Surrogate-model predictions

## monoclinic HfO2 (P21/c), complex of an Y_Hf substitution and an extra, interstitial Co atom
estimated HSE06 results
binding energy (positive if they attract) (Fermi level at the conduction band's bottom): 0.05 eV

## 4H-SiC, Sc substituting for Si with a single O atom replacing Si as its nearest neighbour
ML-predicted HSE06 results
association energy for O_Si(0) + Sc_Si(-1) → O_Si–Sc_Si(-1): 0.92 eV

## theta-Al2O3 (C2/m), Ge_Al-P_Al complex
estimated HSE06 results
binding energy (positive if they attract) (Ge_Al(+1) + P_Al(+2) → Ge_Al–P_Al(+3)): -1.03 eV